Output of a DFT surrogate for known or invented materials (not simulated directly)

Crystal & Method & Remark & Valence band lineup (first layer measured from the second layer) [eV] \\
\hline
β-Al1.5In0.25Ga0.25O3/β-Al0.25In0.5Ga1.25O3 interface on a (010) β-Ga2O3 substrate & an ML model of a dielectric-dependent hybrid+SOC & this method failed a lab check & -0.33 \\
SrxCa1−xSnO3 (x = 0.5)/CaSnO3 interface on a (001) PbHf0.75Sn0.25O3 substrate & an ML model of a dielectric-dependent hybrid+SOC & this method failed a lab check & 0.04 \\
β-Al1.25In0.5Ga0.25O3/β-(AlxGa1−x)2O3 (x = 0.375) interface on a (001) β-Ga2O3 substrate & an ML model of a dielectric-dependent hybrid+SOC & this method failed a lab check & -0.05 \\
CaZr0.5Ge0.5O3/Sr0.5Ca0.5ZrO3 on NdGaO3(001) & an ML model of a dielectric-dependent hybrid+SOC & this method failed a lab check & -0.14 \\
β-AlGaO3/β-Al0.75Ga1.25O3 on β-Al0.5Ga1.5O3(−201) & an ML model of a dielectric-dependent hybrid+SOC & this method failed a lab check & -0.07 \\
BaxCa1−xHfO3 (x = 0.5)/PbSnO3 interface on a (001) CaTiO3 substrate & an ML model of a dielectric-dependent hybrid+SOC & this method failed a lab check & -0.87 \\
β-Al0.75In0.5Ga0.75O3/β-Al1.25In0.25Ga0.5O3 interface on a (010) β-Al0.75Ga1.25O3 substrate & an ML model of a dielectric-dependent hybrid+SOC & this method failed a lab check & 0.23 \\
KxAg1−xTaO3 (x = 0.5)/BaHfxSn1−xO3 (x = 0.75) interface on a (001) BaSn0.5Ti0.5O3 substrate & an ML model of a dielectric-dependent hybrid+SOC & this method failed a lab check & 0.55 \\
PbHfxTi1−xO3 (x = 0.25)/SrxCa1−xHfO3 (x = 0.5) interface on a (001) KNbO3 substrate & an ML model of a dielectric-dependent hybrid+SOC & this method failed a lab check & 1.42 \\
β-Ga2O3/β-(AlxGa1−x)2O3 (x = 0.125) interface on a (010) β-AlIn0.5Ga0.5O3 substrate & an ML model of a dielectric-dependent hybrid+SOC & this method failed a lab check & -0.03 \\
NaTa0.25Nb0.75O3/BiInO3 on KTaO3(001) & an ML model of a dielectric-dependent hybrid+SOC & this method failed a lab check & -0.69 \\
LaScO3/BaxSr1−xGeO3 (x = 0.5) interface on a (001) SrZrO3 substrate & an ML model of a dielectric-dependent hybrid+SOC & this method failed a lab check & -0.29 \\